Surrogate-model predictions

h-BN, nearest-neighbor pair of barium in place of one boron atom and aluminum substituting for boron
functional: ML-HSE06
E_B (neutral): 0.89 eV